Wherever a method is named below, the value is a machine-learned estimate of what it would give, not a calculation or measurement. Some random noise has been added.

We report the estimated r2SCAN segregation energy (final minus initial energy as the dopant leaves the semiconductor interior for the best interface site) for an interface between VGe2 and Si(110) containing the Ge_Si substitutional defect (remark: an idealized interface) as 0.0 eV.
Modelling Be at a site normally held by Si at the interface of Mo3Ge on Si(001) (remark: an idealized interface) with estimated r2SCAN, one finds that the interfacial dopant segregation energy is -1.36 eV.
The estimated r2SCAN functional places the interface segregation energy (lowest-energy interface site minus semiconductor bulk site) for one Nb atom in an interstitial position at the interface between TiAl2 and Si(110) (remark: an idealized interface) at about -1.55 eV.
According to estimated r2SCAN, the segregation energy (final minus initial energy as the dopant leaves the semiconductor interior for the best interface site) for Ni at an interstitial site where Rh (fcc) meets Si(111) (remark: an idealized interface) equals -2.2 eV.
In the case of amorphous In0.8Nb0.2O1.7 on Si(001) with one Zr atom in an interstitial position at the interface (remark: an idealized interface; a learned potential made the glass), the interfacial dopant segregation energy from estimated r2SCAN is -4.05 eV.
For N substituting for Si at the interface between MnSi and SiGe(001) (remark: an idealized interface), the interfacial dopant segregation energy at the estimated r2SCAN level of theory is about -2.03 eV.
